Surrogate-model predictions for materials that may not exist (not simulated directly)

Crystal, Symmetry, Case, Functional, Remark, Result
chalcopyrite copper indium ditelluride, -, "neutral vacancy on the Te sublattice, Te-rich", ML-r2SCAN+rVV10, -, formation energy 2.31 eV
Sr₃Cu₃Te₆MoS₃, P2₁/c, -, ML-r²SCAN, -, estimated band gap 0.00 eV
junction between AlGaAs (12.5% Al) and InAlP (81.25% In) grown on In₀.₃₇₅Ga₀.₆₂₅As(001), -, -, ML-HSE06+SOC, this method failed a lab check, electron barrier from the first layer into the second 0.19 eV
(101̄0)-oriented La₃SrFeS₇ surface, P6₃, from the bulk band edges, ML-r²SCAN, -, ionization energy 4.81 eV
crystalline Ti₃Tc electrode on a-Al₂O₃, -, -, ML-r²SCAN, a learned potential made the glass; this method failed a lab check, effective work function 3.79 eV
La6P2Se3O, C2/m, "O and Se on each other's sites, charge: 0", ML-r2SCAN+rVV10, -, energy to exchange two nearby atoms 1.41 eV
MgBeSi2P4, I-4, Ti on P's site, "an ML model of the study of a defect (r2SCAN, against HSE06's band edges)", further charges may be stable, "defect's formation energy in mid-gap, under the growth that favours it 3.16 eV"
Li₂Ca₃Ta₂ZnO₁₀, R32, -, ML-r²SCAN, without LO-TO splitting, highest zone-center phonon 820 cm⁻¹
CdTi₃N₂, P6₃/mmc, -, ML-r2SCAN+rVV10, -, bulk modulus 176 GPa
melt-quenched amorphous Si₂₇As₇₃ (at.%), -, -, ML-r2SCAN+rVV10, a learned potential made the glass, density 4.11 g/cm³
(012)-oriented SiSn₄TeO₁₂ surface, P2₁2₁2, -, ML-r2SCAN+U, -, ionization energy 6.90 eV
monolayer InSe on Fe(110), -, -, ML-r2SCAN+rVV10, -, unrelaxed work of separation 2.31 J/m²